# Surrogate-model predictions for known or invented materials (not first-principles results)

Task: estimate the ML-r2SCAN meta-GGA result for the (001) surface of Ca₂Pd₂Sn in Fdd2.
Answer: work function 3.14 eV

Q: What does ML-r2SCAN meta-GGA give for the (100) surface of LiGe₂Sb₃ in Cmc2₁ (from the bulk band edges)?
A: The ionization potential is 4.37 eV.

Q: What does ML-r2SCAN meta-GGA give for AgGd3Se5 in P2?
A: The mean electron effective mass is 1.09 electron masses.

Q: What does ML-r2SCAN meta-GGA give for Y₈Cr₃PSe₄ in R3̄m?
A: The shear modulus is 41.3 GPa.